Approximate values from a learned model for known or invented materials (not first-principles results).

We ran ML-r2SCAN + spin-orbit coupling on CdCrO4 in Pnma and found that its energy separation of the spin-split valence bands is 0.00 meV.
We ran ML-DFT-r2SCAN on Ba3Pt8Au in R3m and found that its interband ε2 at 0.5 eV is 38.8.
We ran ML-DFT-r2SCAN on Sc2MnV in Fm-3m and found that its elastic modulus c12 is 50 GPa.
We ran ML-r2SCAN+rVV10 on Ba2AsBr in R-3m (at 300 K) and found that its percent of lattice heat conduction due to interband phonon tunneling is 3.4.
When Tl2CaTe2 in R-3m is calculated with ML-DFT-HSE06, the estimated band gap with SOC is 0.95 eV.
We ran ML-r2SCAN + spin-orbit coupling on Sr3Lu4O9 in R-3 and found that its bandgap (r2SCAN, SOC included) is 3.71 eV.
When WPt2Li in P4/mmm is calculated with ML-DFT-r2SCAN, the elastic modulus c13 is 146 GPa.
We ran ML-r2SCAN+rVV10 and r2SCAN on La3CuSnSe7 in P6_3 and found that its effective e33 along the optimum direction is 1.08 C m⁻².
We ran ML-DFT-r2SCAN on Zr6Ti9Mo5Rh10 in P4/mmm and found that its interband ε2 at 1.25 eV is 39.8.
We ran ML-r2SCAN+rVV10 shifted to the HSE06 gap on Si6H13O3As in P21/m and found that its long-wavelength refractive index is 1.73.
We ran ML-DFT-r2SCAN on Hf3GeO8 in I-42m and found that its dimensionless Fröhlich hole–phonon coupling constant is 3.9.
We ran ML-r2SCAN+U on AgRh2F7 in Imma and found that its average phonon frequency ⟨ω⟩ is 286 cm⁻¹.
When YCo2As3 in C2/c is calculated with ML-r2SCAN+rVV10, the maximum on-site magnetic moment is 0.81 μ_B.
We ran ML-DFT-r2SCAN on Ti8P7 in Fm-3m and found that its magnetic moment is 0.000 μ_B/atom.
When Re(0001) deposited on Sn-terminated SrSnO3(010) (orthorhombic perovskite structure) is calculated with ML-r2SCAN+rVV10, the separation between the metal and substrate slabs is 1.66 Å.
When Mg4TeSe2S in P-4m2 is calculated with ML-r2SCAN+rVV10, the mh* (ab plane) is 0.70 m_0.
We ran ML-r2SCAN+U on TlFe3PdF12 in P-4 and found that its highest phonon frequency ω_max is 602 cm⁻¹.
When Lu8ZnAg7 in Pm-3m is calculated with ML-DFT-r2SCAN, the total density of states (TDOS) at EF is 0.559 per eV per atom.
When TaGaCuO6 in P2_1/m is calculated with ML-r2SCAN+U, the estimated minimum direct band gap is 0.53 eV.
When SrGa4O7 in C2/c is calculated with ML-DFT-r2SCAN, the infrared intensity sum is 6569 km/mol.
When La2Al3AuRh4 in P-4m2 is calculated with ML-DFT-r2SCAN, the universal anisotropy index A^U is 0.274.
When Zr3TaSb4 in R3 is calculated with ML-DFT-r2SCAN, the heat of formation with spin-orbit effects included is -0.62 eV per atom.
We ran ML-r2SCAN shifted to the HSE06 gap on CsK3Zn2Ge2 in P-4 and found that its estimated blueshift of the absorption onset from the bandgap is 0.282 eV.
We ran ML-DFT-r2SCAN on Cr2Ga4Fe2Rh in I-4m2 and found that its magnetic moment is 0.001 μ_B/atom.